Estimates for ideal, clean interfaces

formula; functional; remark; result
Im-3m V(100) on an I4/mmm TiH2(112) substrate; ML-predicted r2SCAN+rVV10; -; ideal work of separation (W_sep) 3.7 J m⁻²
Pnma Co2Si(001) on Pm-3m HoHg(100); ML-predicted r2SCAN+rVV10; -; ideal work of separation (W_sep) 3.6 J m⁻²
P6/mmm TaB2(10-11) on a Pm-3m TmAu(111) substrate; ML-predicted r2SCAN+rVV10; -; ideal work of separation (W_sep) 2.6 J m⁻²
P4/mbm V3B2(100) on P63/mmc Mg(10-10); ML-predicted r2SCAN+rVV10; -; ideal work of separation (W_sep) 2.6 J m⁻²
Fm-3m Rh(111) on a C2/m In2Ge2O7(110) substrate; ML-predicted r2SCAN+rVV10; this method failed a lab check: work of separation; ideal work of separation (W_sep) 1.6 J m⁻²
Fm-3m Co2MnGa(110) on an I4/mmm Y2BiO2(001) substrate; ML-predicted r2SCAN+rVV10; -; ideal work of separation (W_sep) 2.7 J m⁻²
P4/nmm PaAs2(001) on a P-3m1 Nd2O2Se(0001) substrate; ML-predicted r2SCAN+rVV10; this method failed a lab check: work of separation; ideal work of separation (W_sep) 1 J m⁻²
P63/mmc CrSb(10-10) on an I4/m Ga2Te5(101) substrate; ML-predicted r2SCAN+rVV10; this method failed a lab check: work of separation; ideal work of separation (W_sep) 0.9 J m⁻²
Pm-3n Nb3Ge(100) on an I41/amd Zr9S2(101) substrate; ML-predicted r2SCAN+rVV10; -; ideal work of separation (W_sep) 3.8 J m⁻²
Pm-3m Sr3SnO(110) on a R-3m RbHoSe2(10-14) substrate; ML-predicted r2SCAN+rVV10; this method failed a lab check: work of separation; ideal work of separation (W_sep) 0.7 J m⁻²
I4/mmm MoSi2(001) on a Fm-3m YB12(110) substrate; ML-predicted r2SCAN+rVV10; -; ideal work of separation (W_sep) 3.1 J m⁻²
Fd-3m Ti2C(100) on a Pbam PbZrO3(001) substrate; ML-predicted r2SCAN+rVV10; this method failed a lab check: work of separation; ideal work of separation (W_sep) 2.9 J m⁻²
Fm-3m ZrB12(100) on a Pm-3m ZrRu(100) substrate; ML-predicted r2SCAN+rVV10; -; ideal work of separation (W_sep) 4.3 J m⁻²
Pt(111) on a rutile-type RuO2(101) substrate; ML-predicted r2SCAN+rVV10; this method has passed no lab check, and failed one on pairs that react; separation work 1.9 J m⁻²
P63/mmc Mg(10-11) on Ibam SiS2(110); ML-predicted r2SCAN+rVV10; this method failed a lab check: work of separation; ideal work of separation (W_sep) 0.2 J m⁻²
Al(111) on an anti-CdI2-type Nb2C(0001) substrate; ML-predicted r2SCAN+rVV10; this method has passed no lab check, and failed one on pairs that react; separation work 3.9 J m⁻²
P42/mnm CrO2(100) on Fdd2 Au2O3(010); ML-predicted r2SCAN+rVV10; this method failed a lab check: work of separation; ideal work of separation (W_sep) 1.5 J m⁻²
Fm-3m Ac(111) on a Cmcm ScSi(001) substrate; ML-predicted r2SCAN+rVV10; -; ideal work of separation (W_sep) 1.9 J m⁻²
Fm-3m Pb(111) on P42/mnm TiO2(101); ML-predicted r2SCAN+rVV10; this method failed a lab check: work of separation; ideal work of separation (W_sep) 0.5 J m⁻²
P-6m2 MoC(11-20) on Pm-3m HfIr3(111); ML-predicted r2SCAN+rVV10; -; ideal work of separation (W_sep) 5.4 J m⁻²
P-3m1 Sb2Te(0001) on a C2/m Hf2Te(001) substrate; ML-predicted r2SCAN+rVV10; -; ideal work of separation (W_sep) 0.6 J m⁻²
Pb(001) on a fluorite-type BaF2(111) substrate; ML-predicted r2SCAN+rVV10; this method failed a lab check: a work of adhesion's change between two substrates; separation work 0.3 J m⁻²
Cmcm HfSi2(021) on a P-6m2 NbN(10-10) substrate; ML-predicted r2SCAN+rVV10; -; ideal work of separation (W_sep) 1.8 J m⁻²
Pnma Cr3C(001) on an Im-3m W(100) substrate; ML-predicted r2SCAN+rVV10; -; ideal work of separation (W_sep) 6 J m⁻²